Predictions of a model fitted to DFT for real and hypothetical materials (not calculations)

Task: estimate the ML-r2SCAN+rVV10 result for Bi2TiRbCs2 (Ibam, orthorhombic).
Answer: electron effective mass m_e* along the c direction 0.4 m_0

Task: estimate the ML-r²SCAN result for Au12Pd5Nb8Ti3Sc2 (P-3m1, trigonal).
Answer: θ_Debye 276 K

Task: estimate the ML-r²SCAN result for HfMgY2O6 (P2_1/c, monoclinic).
Answer: θ_Debye 524 K

Q: What does ML-r²SCAN give for InY2C (R-3m, rhombohedral)?
A: The minimum unscreened plasma frequency is 1.6 eV.

Q: What does ML-r²SCAN give for ZrCoSb (Pnma, orthorhombic)?
A: The interconnect figure of merit ρλ is 71 ×10⁻¹⁶ Ω m².

Task: estimate the ML-r2SCAN+rVV10 result for tetragonal CuGaS2(110) covered by cubic YB6(110).
Answer: shortest nearest-neighbor distance across the interface 1.9 angstrom

Task: estimate the ML-r²SCAN result for Pt7Pd2Ca3 (R-3m, rhombohedral).
Answer: minimum unscreened plasma frequency 2.3 eV

Task: estimate the ML-r2SCAN+SOC result for PbTeCNCl (Pnma, orthorhombic).
Answer: r2SCAN E_g w/ SOC 2.0 eV

Task: estimate the ML-r²SCAN result for Rh4InAl3La4Ba4 (I4_1md, tetragonal).
Answer: density of states at the Fermi energy 0.71 per eV per atom

Task: estimate the ML-r²SCAN result for Nb6Pb2O (Pnnm).
Answer: absorption cross section per unit volume of a small sphere in water from 400 to 700 nm 11 μm²/μm³

Q: What does ML-r²SCAN give for HfMnGe4Zn2 (P4/mmm)?
A: The 33 component of the elastic stiffness tensor in Voigt notation is 136 GPa.

Task: estimate the ML-r²SCAN result for Sb7N2 (Pmmn, orthorhombic).
Answer: density 6.0 g/cc